Surrogate-model predictions

{"formula": "Fm-3m Cu(100) on I4/mmm NbGa3(112)", "xc": "ML-r²SCAN+rVV10", "W_sep [J/m^2]": 3}
{"formula": "hafnium(0001)/α-MoB-type molybdenum monoboride (112) interface", "xc": "ML-r²SCAN+rVV10", "remark": "this method has passed no lab check, and failed one on pairs that react", "W_sep [J/m^2]": 4.5}